According to ML-r2SCAN+rVV10, Mg2MoPd5Au3 (P1, #1) has a Young's modulus of 146 GPa.
According to ML-r2SCAN meta-GGA, BaRhTiN (P4/nmm) has an elastic constant (C12) of 72 GPa.